Estimates, from a fitted model

Columns: ML-estimated energy gap [eV]; ML-estimated atomic volume [Å³]
Mn0.3Zn0.7GeP2 1.27, 19.70
P4Sr3Tb2 1.20, 26.4
BiCr0.99Yb0.01S3 0.63, 20.4
La0.04Nd1.96Te3 0.99, 31.8
Bi2Te2Se0.85O0.15 0.28, 31.4
Cu3VO3.94Se0.06 1.24, 11.78
Ca2LiNb3O10 3.77, 12.48
Cs0.92Rb0.08IO3 (#160) 4.14, 20.4